A machine-learned model estimated all of the following values to approximate the stated functional; they are not calculations or measurements. Some random noise has been added.

The relaxed film-substrate work of separation obtained with surrogate r2SCAN for a layer of Sn(100) on a substrate of VC(001) (rock salt structure) with 5.2 atoms/nm² of Cl sandwiched between them (remark: not checked against measurements) is 0.1 J/m².
In surrogate r2SCAN+rVV10, the relaxed work of adhesion associated with Ir(111) on monazite-type LaPO4(001) with H at 1/4 monolayer coverage between them (remark: this method failed a lab check: a work of adhesion's change between two substrates) is 0.44 J/m2.
For a single H interstitial at an interface site in the WGe2 (MoSi2 type)/Si(110) stack (remark: an idealized interface), surrogate r2SCAN gives the segregation energy per dopant atom as -1.3 eV.
Here the energy of segregation (dopant at the optimal interface site minus dopant in the semiconductor) for a single B atom replacing Si at the LaSi2/SiGe(110) interface (remark: an idealized interface) is given by surrogate r2SCAN as about 0.2 eV.
Estimated pair binding strength (energy by which the neutral pair lies below its separate neutral constituents) for the Bi_Ge substitutional defect next to substitutional N on the Si site in SiGe, ordered as zinc blende (the real alloy is random) (surrogate HSE06): about 1.89 eV.
Result for the 1NN complex of substitutional Br on the Si site with the H interstitial in SiGe, ordered as zinc blende (the real alloy is random) (remark: all defects neutral), surrogate HSE06 level, pair binding energy: about 1.7 eV.
We report the surrogate r2SCAN+rVV10 work of separation (relaxed separated slabs minus the joined interface, per unit area, with the impurity on its preferred side) for a film of Sn(100) on rhombohedral trifluoride-type AlF3(01-12) with 4.2e14 H atoms per square centimetre at the interface (remark: this method failed a lab check: a work of adhesion's change between two substrates) as 0.51 J/m².
The surrogate HSE06 value of the defect-defect binding energy for the centre in SiGe, ordered as zinc blende (the real alloy is random) resulting from the capture of an extra vanadium atom between lattice sites by the Si vacancy (remark: all defects neutral) is about 2.7 eV.
Next is Ga substituting for Al adjacent to Sb occupying one As site in AlAs (remark: all defects neutral), where surrogate HSE06 puts the defect-pair binding energy at 0.3 eV.
The surrogate HSE06 value of the pair binding energy for substitutional La on the Si site with Sr on the Si sublattice as its nearest neighbour in Si (remark: all defects neutral) is 2.1 eV.
